Compound; Space group; System; Functional; Ionization potential [eV]
C2H6O6Sb2Pu; P21/c, #14; (100) surface plane, from the bulk band edges; ML-r2SCAN+rVV10; 5.64
LaY3Ga4N8; Cmce, #64; (132) surface plane, from the bulk band edges; ML-r2SCAN; 4.06
YTa2O5N; P21, #4; (001) surface plane, from the bulk band edges; ML-HSE06; 7.42
SrBeCoF7; Pnma, #62; (201) surface plane, from the bulk band edges; ML-HSE06; 10.45
BaGa2(P2O7)2; P-1, #2; (112) surface plane, from the bulk band edges; ML-r2SCAN; 8.50
Ba2Cu2PtO6; Cm; (111) surface, from the bulk band edges; ML-r2SCAN+U; 4.36
Ge2MoO7; I212121, #24; (110) surface plane, from the bulk band edges; ML-r2SCAN; 8.75
Nb2TlAg2PO9; I222; (011) surface, from the bulk band edges; ML-HSE06; 7.01
AgGaGeS4; I-4, #82; (100) surface plane, from the bulk band edges; ML-HSE06; 7.44
NbSeN; P21/c; (100) surface, from the bulk band edges; ML-r2SCAN; 5.97
SrMnSiO5; P63/mmc, #194; (10-13) surface plane, from the bulk band edges; ML-r2SCAN+U; 6.77
HfF4; I41/amd; (100) surface, from the bulk band edges; ML-HSE06; 11.83